Learned estimates of DFT results for known or invented materials:

Within ML-HSE06 with spin-orbit coupling where it matters, averaged at 300 K, tricalcium diantimonide (Ca₃Sb₂) (Ia3̄) is found to have an average hole effective mass (HSE06) of 2.84 m_e.
Within ML-r²SCAN, KNaEuNbO5 (P4/nmm) is found to have a hole effective mass of 5.7 m_e.
Al₉Zn₂Y₃ (Immm) was studied in ML-r²SCAN, where its predicted energy band gap equals 0.00 eV.
Within ML-r²SCAN, a (120) slab of Rh₂Li₅O₅ (I4) is found to have a workfunction of 3.53 eV.